A machine-learned model estimated all of the following values to approximate the stated functional; they are not calculations or measurements. Some random noise has been added.

Method: estimated HSE06; property: pair dissociation energy (energy needed to split the neutral pair into isolated neutral defects); structure: the Hf_Ge substitutional defect as a nearest neighbour of the Ge vacancy in GeO2 (P3121); value: 2.8 eV.
Next is an extra C atom between lattice sites and one Ge atom in place of a host Zn atom in adjacent positions in the ZnTe (F-43m) lattice, where estimated HSE06 puts the complex binding energy (sum of the two neutral formation energies minus that of the neutral pair) at about 2.40 eV.
Turning to substitutional Al on the Si site directly beside the F-on-C substitution in SiC (F-43m), the estimated HSE06 pair binding energy (neutral charge states, negative if unbound) amounts to 2.90 eV.
System: Sb at a site normally held by Al in the first coordination shell of the Cl_i defect in α-Al2O3; functional: estimated HSE06; pairing energy (isolated neutral defects minus neutral pair, positive if bound): 5.51 eV.
The estimated HSE06 result for the binding energy (drop in energy from two distant neutral defects to one neutral pair) of a complex of the H_i defect and Cu at an interstitial site at nearest-neighbour separation in BN (F-43m) is 2.39 eV.
For the nearest-neighbour pair of one Zn atom in place of a host Be atom and S on the O sublattice in BeO, the estimated HSE06 pair binding energy (energy of the isolated neutral defects minus that of the neutral pair) is 0.8 eV.
The binding energy obtained with estimated HSE06 for Zr at an interstitial site and the H_As substitutional defect in adjacent positions in the zinc-blende BAs lattice (remark: all defects neutral) is 4.4 eV.
The estimated HSE06 functional places the neutral-pair binding energy for an interstitial H atom paired with one Ba atom in place of a host Zr atom at nearest-neighbour distance in ZrO2 (P21/c) at 4.72 eV.
Going by estimated HSE06, the pair binding strength (energy by which the neutral pair lies below its separate neutral constituents) for the 1NN complex of substitutional In on the Ti site with interstitial vanadium in SrTiO3 (I4/mcm) should be 3.41 eV.
Estimated HSE06 puts the neutral-pair binding energy for a single Li atom replacing Si and the In_Si substitutional defect in adjacent positions in the 3C-SiC lattice at about 0.5 eV.
System: a pair of adjacent defects in BAs (F-43m) comprising the Mo_i defect and a single As vacancy; functional: estimated HSE06; neutral binding energy (referenced to the two isolated neutral defects, positive if pairing is favoured): 4.2 eV.
The value we adopt for the estimated HSE06 neutral binding energy (referenced to the two isolated neutral defects, positive if pairing is favoured) of the 1NN complex of a single Te atom replacing Se with the Mn-on-Mo substitution in monolayer MoSe2 is about 0.63 eV.
If estimated HSE06 is used for a complex of Sn at a site normally held by Ga and Si on the N sublattice at nearest-neighbour separation in wurtzite GaN, the resulting association energy (energy released on pairing, with all species neutral) is about 2.2 eV.
Q: What is the estimated HSE06 neutral-pair binding energy for a defect pair in Sc2O3 (Ia-3) with interstitial Ta next to an extra W atom between lattice sites? A: 0.4 eV.
Applied to the first-neighbour pair formed by Au occupying one Ga site and a single Mn interstitial in β-Ga2O3, estimated HSE06 gives the binding energy (cost of moving the two defects far apart, all species neutral) as 4.7 eV.
The estimated HSE06 result for the binding energy (energy released when two neutral defects form a neutral pair) of a pair of adjacent defects in bulk 2H-WSe2 comprising the Nb interstitial and Zn substituting for W is 5.2 eV.
